Predictions of a model fitted to DFT for known or invented materials:

[ML-r²SCAN with HSE06 band edges] Y8In7SbO24 (P-1, No. 2), Nb_Y defect (remark: further charges may be stable): (−1/0) thermodynamic transition level above the valence band edge = 2.51 eV
[ML-r²SCAN+rVV10] Ba3MgO4 (R-3m, No. 166): predicted bandgap energy = 2.42 eV
[ML-r²SCAN+rVV10] AsP7Cl24O8 (Pnma, No. 62): effective mass of electrons = 8.2 m_e
[ML-HSE06 with spin–orbit coupling] AlAsSb (Sb fraction 0.6875)–Zn0.75Mg0.25S0.4375Te0.5625 heterointerface, strained to InP (001) (remark: this method failed a lab check): band offset CBM(second layer) − CBM(first layer) = -0.07 eV
[ML-DFT (r2SCAN)] Y2Te3 (C2/m): effective mass of a hole (m*h) = 0.48 m_e
[ML-HSE06 with spin–orbit coupling] AlGaP (Al fraction 0.0625)–AlGaP (Al fraction 0.5) heterointerface, strained to GaAs (110) (remark: this method failed a lab check): band offset VBM(first layer) − VBM(second layer) = 0.26 eV
[ML-r²SCAN+U] Co2VTa3O11 (Cc, No. 9): G = 73 GPa
[ML-hybrid DFT (HSE06)] Cs3(CO3)(SO4)·H2O (P21/m, No. 11): predicted bandgap energy = 6.08 eV
[ML-HSE06 with spin–orbit coupling] In0.375Al0.625As0.75P0.25–In0.5Ga0.5As0.25P0.75 heterointerface, strained to GaAs (001) (remark: this method failed a lab check): band offset VBM(first layer) − VBM(second layer) = -0.03 eV
[ML-r²SCAN+rVV10] amorphous Ni87Ba7Zr6 oxynitride with 77% N (remark: a learned potential made the glass): formation energy per atom = -0.34 eV/atom
[ML-r²SCAN+rVV10] RbHg3Cl7 (C2/m): predicted bandgap energy = 2.72 eV
[ML-r²SCAN with HSE06 band edges] ScAu on top of ZnS(001) (remark: this method failed a lab check): n-type Schottky barrier height = 0.84 eV
[ML-r²SCAN+rVV10] a-Ge0.05As0.26Se0.69 (remark: a learned potential made the glass): dens. = 4.33 g/cm^3
[ML-r²SCAN+rVV10] bilayer SbGaP2Se6 (remark: this method failed a lab check): ideal work of separation = 0.261 J m⁻²
[ML-DFT (r2SCAN)] CoCuPd3 (R-3m), (0001) surface: vacuum work function = 4.90 eV
[ML-DFT (r2SCAN)] Ti7Zn18Ga2Sn4Pd4 (P4/mmm, No. 123): plasma frequency = 2.89 eV
[ML-r²SCAN+rVV10] rubidium hexachlorohafnate (Fm-3m, No. 225), (331) surface plane, from the bulk band edges: ionization potential (IP) = 7.60 eV
[ML-r²SCAN with HSE06 band edges] double perovskite La2MgGeO6, Cl_O defect (remark: further charges may be stable): (−1/0) thermodynamic transition level above the valence band edge = 5.21 eV
[ML-DFT (r2SCAN)] TbMnAsO (P4/nmm): bulk modulus B = 79 GPa
[ML-r²SCAN+rVV10] two-layer GeBi2Te4 slab (remark: this method failed a lab check): ideal work of separation = 0.314 J m⁻²
[ML-DFT (r2SCAN)] Pr2AsO (Pmmn): plasma frequency = 2.93 eV
[ML-r²SCAN+rVV10 with HSE06 band edges] tetragonal TaMoN(001) on a trigonal MgI2(0001) substrate (remark: this method failed a lab check): n-type Schottky barrier height = 0.11 eV
[an ML model of a learned potential] a-SiYOxNy (Si:Y = 76:24, O:N = 91:9): dens. = 3.01 g/cm^3
[ML-r²SCAN+rVV10] Ni(111) in contact with rutile-structured ZnF2(110) (remark: this method failed a lab check): work of separation W_sep = 0.81 J m⁻²
[ML-r²SCAN+rVV10] SbSeN (P21): G = 7.8 GPa
[ML-r²SCAN+rVV10] amorphous Hf48Mo26Ti26 oxide (remark: a learned potential made the glass): E = 103 GPa
[ML-DFT (r2SCAN)] Hf6Zr2Al12SbPt3 (P63/mmc, No. 194): G = 89 GPa
[ML-DFT (r2SCAN)] amorphous SiO2 covered by Zr3Y (remark: a learned potential made the glass; this method failed a lab check): Φm,eff = 3.35 eV
[ML-r²SCAN+rVV10] Cd4TeSeS2 (I-42m, No. 121) (remark: without LO-TO splitting): ω_max(Γ) = 269 1/cm
[ML-r²SCAN with HSE06 band edges] SnCd3Se4 (R3m), Sb on Sn's site, in the growth that favours it most (remark: further charges may be stable): energy of defect formation with the Fermi level at the gap centre = 0.39 eV
[ML-DFT (r2SCAN)] BaThS4 (P21, No. 4), 300 K: kL (no isotope scattering) = 1.85 W m-1 K-1
[ML-DFT-PBEsol] Cs2Rh2Ga4P5 (I4/mmm, No. 139), (001) surface plane: E_surf = 0.30 J m⁻²